ML estimates for materials that may not exist (not calculations)

compound	symmetry	case	method	result
potassium silicide (KSi)	P-6c2, hexagonal	temperature: 300	ML-r2SCAN	Tr(κ<sub>L</sub>)/3 of the isotopically pure material at room temperature (BTE, r2SCAN functional) 0.58 W/(m K)
SrYAlTiO6	P21/m	at 300 K	ML-r2SCAN	phonon thermal conductivity of the isotopically pure crystal 5.2 W/(m K)
Br<sub>5</sub>MgTl	C2/c, monoclinic	temp. 300 K	ML-r2SCAN	phonon thermal conductivity of the isotopically pure crystal 0.44 W/(m K)
BaCl<sub>4</sub>Zn	I4<sub>1</sub>/a, tetragonal	-	ML-r2SCAN+rVV10	Tr(κ<sub>L</sub>)/3 of the isotopically pure material at room temperature (BTE, r2SCAN functional) 1.07 W/(m K)
BeGa<sub>4</sub>S<sub>7</sub>	C2, monoclinic	-	ML-r2SCAN+rVV10	Tr(κ<sub>L</sub>)/3 of the isotopically pure material at room temperature (BTE, r2SCAN functional) 12.1 W/(m K)
La<sub>2</sub>O<sub>7</sub>P<sub>2</sub>Se<sub>3</sub>Zr<sub>2</sub>	Fddd, orthorhombic	temp. 300 K	ML-r2SCAN	phonon thermal conductivity of the isotopically pure crystal 2.75 W/(m K)
Sr3Fe2O4	Pnma	at 300 K	ML-r2SCAN+rVV10	phonon thermal conductivity of the isotopically pure crystal 3.9 W/(m K)
AlBaLuO<sub>4</sub>	I4<sub>1</sub>/amd, tetragonal	temperature: 300	ML-r2SCAN	Tr(κ<sub>L</sub>)/3 of the isotopically pure material at room temperature (BTE, r2SCAN functional) 4.7 W/(m K)
Cs<sub>3</sub>NiO<sub>3</sub>	P2<sub>1</sub>/c, monoclinic	temp. 300 K	ML-r2SCAN	phonon thermal conductivity of the isotopically pure crystal 0.69 W/(m K)
Bi<sub>2</sub>CdO<sub>5</sub>Sr	R-3, rhombohedral	temp. 300 K	ML-r2SCAN	phonon thermal conductivity of the isotopically pure crystal 2.12 W/(m K)
Al<sub>2</sub>GeN<sub>4</sub>Zn	I-42m, tetragonal	temperature: 300	ML-r2SCAN	Tr(κ<sub>L</sub>)/3 of the isotopically pure material at room temperature (BTE, r2SCAN functional) 88 W/(m K)
PbHg2S4	C2/m	-	ML-r2SCAN	Tr(κ<sub>L</sub>)/3 of the isotopically pure material at room temperature (BTE, r2SCAN functional) 1.24 W/(m K)